Surrogate-model predictions

film of stannite Ag2ZnSnS4(001) on rock-salt KF(100) by surrogate r2SCAN+rVV10 -> work per unit area to separate the interface into two free surfaces 0.44 J/m²